Surrogate-model predictions (not simulated directly)

According to an ML model of a dielectric-dependent hybrid with spin–orbit coupling, the interface of β-AlGaO3 with β-Al0.25In0.25Ga1.5O3, coherently strained to (010)-oriented β-Al0.25In0.25Ga1.5O3 (remark: this method failed a lab check) has an electron barrier from β-AlGaO3 into β-Al0.25In0.25Ga1.5O3 of -1.04 eV. According to an ML model of a dielectric-dependent hybrid with spin–orbit coupling, the interface of BiGaO3 with KTa0.25Nb0.75O3, coherently strained to (001)-oriented Sr0.5Pb0.5TiO3 (remark: this method failed a lab check) has an electron barrier from BiGaO3 into KTa0.25Nb0.75O3 of -0.90 eV. At the ML model of a dielectric-dependent hybrid with spin–orbit coupling level, the interface of LaLuO3 with Ba0.5Pb0.5ZrO3, coherently strained to (001)-oriented LaScO3 (remark: this method failed a lab check) shows an electron barrier from LaLuO3 into Ba0.5Pb0.5ZrO3 of -2.43 eV. According to an ML model of a dielectric-dependent hybrid with spin–orbit coupling, β-Al0.25In0.25Ga1.5O3/β-Al0.75Ga1.25O3 on β-Al0.25Ga1.75O3(−201) (remark: this method failed a lab check) has an electron barrier from β-Al0.25In0.25Ga1.5O3 into β-Al0.75Ga1.25O3 of 0.50 eV. At the ML model of a dielectric-dependent hybrid with spin–orbit coupling level, the interface of β-Al0.5In0.25Ga1.25O3 with β-Al0.75In0.25GaO3, coherently strained to (−201)-oriented β-Al1.5Ga0.5O3 (remark: this method failed a lab check) shows an electron barrier from β-Al0.5In0.25Ga1.25O3 into β-Al0.75In0.25GaO3 of 0.28 eV. According to an ML model of a dielectric-dependent hybrid with spin–orbit coupling, the interface of SrHf0.5Sn0.5O3 with PbSnO3, coherently strained to (001)-oriented NdScO3 (remark: this method failed a lab check) has an electron barrier from SrHf0.5Sn0.5O3 into PbSnO3 of -2.57 eV. According to an ML model of a dielectric-dependent hybrid with spin–orbit coupling, AgNbO3/LaSc0.25In0.75O3 on SrGeO3(001) (remark: this method failed a lab check) has an electron barrier from AgNbO3 into LaSc0.25In0.75O3 of 2.70 eV. According to an ML model of a dielectric-dependent hybrid with spin–orbit coupling, the interface of β-(In0.25Ga0.75)2O3 with β-(Al0.125Ga0.875)2O3, coherently strained to (−201)-oriented β-Al1.25In0.25Ga0.5O3 (remark: this method failed a lab check) has an electron barrier from β-In0.5Ga1.5O3 into β-Al0.25Ga1.75O3 of 0.39 eV.